# Machine-learning estimates (not calculations)

Q: What does ML-r2SCAN+rVV10 give for Ge9H12N4O (space group P21)?
A: The conduction-band effective mass is 1.11 m_e.

Q: What does ML-DFT-r2SCAN give for Na6Mn2PdO6 (space group Immm)?
A: The conduction-band effective mass is 2.58 m_e.

Task: estimate the ML-DFT-r2SCAN result for KYW2O8 (space group Immm).
Answer: conduction-band effective mass 2.66 m_e

Q: What does ML-DFT-r2SCAN give for ordered AuAlSe1.5S0.5 (space group C2)?
A: The conduction-band effective mass is 0.36 m_e.

Q: What does ML-r2SCAN+U give for Na2MgSiF8 (space group C2/m)?
A: The conduction-band effective mass is 0.59 m_e.

Q: What does ML-DFT-r2SCAN give for Yb(OH)3 (space group P63/m)?
A: The conduction-band effective mass is 33 m_e.

Task: estimate the ML-r2SCAN+rVV10 result for Li3W2N5 (space group Cmc21).
Answer: conduction-band effective mass 1.27 m_e

Q: What does ML-r2SCAN+rVV10 give for K2RuF4Cl2 (space group C2/m)?
A: The conduction-band effective mass is 28 m_e.

Task: estimate the ML-r2SCAN+rVV10 result for CsRbKH3 (space group P21/m).
Answer: conduction-band effective mass 0.59 m_e

Q: What does ML-r2SCAN+U give for ReAs2O7 (space group P-1)?
A: The conduction-band effective mass is 3.4 m_e.

Q: What does ML-r2SCAN+rVV10 give for Sr3PbTe4 (space group R-3m)?
A: The conduction-band effective mass is 0.33 m_e.

Q: What does ML-r2SCAN+rVV10 give for K2CeSe3 (space group R3)?
A: The conduction-band effective mass is 45 m_e.

Task: estimate the ML-r2SCAN+rVV10 result for SrAu2SnS4 (space group I222).
Answer: conduction-band effective mass 0.42 m_e

Task: estimate the ML-r2SCAN+rVV10 result for Rb2SbCl3F2 (space group P-1).
Answer: conduction-band effective mass 1.51 m_e

Task: estimate the ML-r2SCAN+rVV10 result for ordered In0.5Ga0.5Te (space group P63mc).
Answer: conduction-band effective mass 0.238 m_e

Q: What does ML-r2SCAN+rVV10 give for ordered Cs0.5Na0.5InCl4 (space group Pnna)?
A: The conduction-band effective mass is 0.62 m_e.

Task: estimate the ML-r2SCAN+rVV10 result for CaNpI6 (space group P-31m).
Answer: conduction-band effective mass 12.9 m_e

Task: estimate the ML-r2SCAN+rVV10 result for P18H11N3Te2 (space group P1).
Answer: conduction-band effective mass 1.77 m_e

Task: estimate the ML-DFT-r2SCAN result for Sr9Ca27Co8N32 (space group P-1).
Answer: conduction-band effective mass 11.8 m_e

Task: estimate the ML-r2SCAN+rVV10 result for NaNb2AgI12 (space group P21).
Answer: conduction-band effective mass 2.68 m_e

Q: What does ML-DFT-r2SCAN give for Na3AgSb2F10 (space group P1)?
A: The conduction-band effective mass is 1.65 m_e.

Q: What does ML-r2SCAN+rVV10 give for C28H22Cl4O4 (space group P-1)?
A: The conduction-band effective mass is 6.1 m_e.

Task: estimate the ML-r2SCAN+U+rVV10 result for Fe7Si4AgWO20 (space group P-1).
Answer: conduction-band effective mass 13.3 m_e

Q: What does ML-HSE06 with spin-orbit coupling where it matters, over all directions give for Sr3In2WO9 (space group P-3m1)?
A: The conduction-band effective mass is 2.20 m_e.

Task: estimate the ML-r2SCAN+rVV10 result for C12H6Ge4 (space group C2/c).
Answer: conduction-band effective mass 1.50 m_e

Q: What does ML-DFT-r2SCAN give for AcY3S6 (space group P21/m)?
A: The conduction-band effective mass is 0.71 m_e.

Task: estimate the ML-DFT-r2SCAN result for Sr3Ta2S8 (space group R-3m).
Answer: conduction-band effective mass 1.21 m_e

Q: What does ML-r2SCAN+rVV10 give for Mg5Be10Si6Sb6As8 (space group Pma2)?
A: The conduction-band effective mass is 0.35 m_e.

Q: What does ML-r2SCAN+rVV10 give for BiAuSe (space group Pca21)?
A: The conduction-band effective mass is 0.29 m_e.

Q: What does ML-DFT-r2SCAN give for CdSnF6 (space group P-1)?
A: The conduction-band effective mass is 0.56 m_e.

Q: What does ML-r2SCAN+U give for NaSc2TlCo2F12 (space group P-1)?
A: The conduction-band effective mass is 15.4 m_e.

Task: estimate the ML-DFT-r2SCAN result for Na2Pb2ZnO6 (space group I-42d).
Answer: conduction-band effective mass 0.30 m_e